# Predictions of a model fitted to DFT for known or invented materials (not first-principles results)

## largely disordered Al3Ru on top of ZrO2
ML-r²SCAN results
remark: a learned potential made the glass
unrelaxed interfacial separation energy per unit area: 2.60 J/m^2

## LaLuGa2O6 in R-3
ML-r²SCAN results
remark: without LO-TO splitting
highest phonon wavenumber at q = 0 (without LO–TO splitting): 665 1/cm